Estimates for ideal, clean interfaces

crystal	method	remark	work per unit area to separate the interface into two free surfaces [J/m²]
cubic CoAl (100) grown on tetragonal MgF2 (110)	ML-estimated r2SCAN+rVV10	this method failed a lab check: work of separation	1.09